All results below come from a machine-learned surrogate that estimates what the named method would give; none is a calculation or measurement. Some random noise has been added.

For the E_bind (neutral defects, isolated defects minus complex) of a defect pair of an interstitial Na atom and an interstitial Fe atom in diamond cubic Si (Fd-3m), ML-predicted HSE06 yields 1.08 eV.
ML-predicted HSE06 predicts the pairing energy (isolated defects minus complex) for neutral defects for an In–Cu defect pair ($\mathrm{In_{Ge}}$–$\mathrm{Cu_{i}}$) in zinc blende Si$_{0.5}$Ge$_{0.5}$ (ordered alloy phase) to be 1.44 eV.
The ML-predicted HSE06 result for the capture energy (drop in energy on adding one neutral interstitial to the neutral cluster) of an interstitial Ni atom attached to the vacancy-centred GeV cluster in Si is 4.0 eV.
The predicted binding energy (positive if they attract) (between neutral defects) for a pair made of the Au interstitial and a substitutional Ni atom (Au_i–Ni_Si) in diamond cubic Si, using ML-predicted HSE06, is 2.0 eV.
The stepwise interstitial binding energy obtained with ML-predicted HSE06 for a complex of one vacancy and two As on adjoining lattice sites in diamond-cubic Ge (Fd-3m) with the Pd_i defect attached (remark: all defects neutral) is 2.9 eV.
Density functional theory with ML-predicted HSE06 puts the pair binding energy (neutral defects, > 0 is attractive) for vanadium on Ge's site next to interstitial Mn in diamond-cubic Ge (Fd-3m) at 1.9 eV.
The table lists the ML-predicted HSE06 complex binding energy (positive means attraction) for neutral pair from neutral constituents for Pt substituting for Si paired with Sc at an interstitial site in zinc blende SiGe (an ordered alloy) as 2.18 eV.
For a complex of a substitutional Ta impurity and a substitutional vanadium impurity in diamond-cubic Ge, the ML-predicted HSE06 binding energy (positive if they attract) (between neutral defects) is 1.5 eV.
For the interstitial-to-cluster binding energy for a single Hf interstitial attached to a vacant site bordered by three In in substitutional positions in diamond-cubic germanium (Fd-3m) (remark: all defects neutral), the ML-predicted HSE06 value is 1.5 eV.
In the case of an extra Au atom between lattice sites held at a dopant-vacancy complex of composition N3V in diamond-cubic Ge (Fd-3m) (remark: all defects neutral), the incremental interstitial binding energy from ML-predicted HSE06 is about 3.5 eV.
The ML-predicted HSE06 number for the interstitial trapping energy (energy before capture minus energy after, neutral charge states throughout) of the defect in silicon made by adding an interstitial W atom to the vacancy-dopant cluster NV is 3.1 eV.
Using ML-predicted HSE06, we find that the neutral-interstitial binding energy for the vacancy-centred As4V cluster in Ge with an extra Cl atom between lattice sites attached is 1.4 eV.
